Machine-learning estimates, not calculations

Crystal  Theory  Remark  Ideal work of separation [J/m^2]
film of ZrS3(001) (P21/m) on TaRuSb(110) (F-43m)  ML-predicted r2SCAN+rVV10  -  1.51
film of RuB2(100) (Pmmn) on Ga(111) (Cmce)  ML-predicted r2SCAN+rVV10  -  2.47
film of In2Ge2O7(110) (C2/m) on SrMg2N2(0001) (P-3m1)  ML-predicted r2SCAN+rVV10  -  1.7
film of Nb3Sn(100) (Pm-3n) on Ti5Si3(10-10) (P63/mcm)  ML-predicted r2SCAN+rVV10  -  3.87
film of Nb5Se4(100) (I4/m) on HgCdO2(11-1) (C2/m)  ML-predicted r2SCAN+rVV10  this method failed a lab check: work of separation  1.22
film of HfO2(110) (Fm-3m) on InTaO4(010) (P2/c)  ML-predicted r2SCAN+rVV10  -  1.76
film of Ag2GeS3(100) (Cmc21) on LuNbO4(110) (C2/c)  ML-predicted r2SCAN+rVV10  -  0.62
film of VN(100) (Fm-3m) on CaCl2(110) (Pnnm)  ML-predicted r2SCAN+rVV10  this method failed a lab check: work of separation  0.42
film of LaTe(100) (Fm-3m) on Sr3V2O8(01-12) (R-3m)  ML-predicted r2SCAN+rVV10  this method failed a lab check: work of separation  0.91
LiYF4(112)–CuZn(110) interface  ML-predicted r2SCAN+rVV10  this method failed a lab check: a work of adhesion's change between two substrates  0.36
film of Nb(100) (Im-3m) on Si(111) (Fd-3m)  ML-predicted r2SCAN+rVV10  this method failed a lab check: work of separation  4.26
Fd-3m ZnAl2S4(110) on Pm-3m Ca3BiN(110)  ML-predicted r2SCAN+rVV10  -  1.68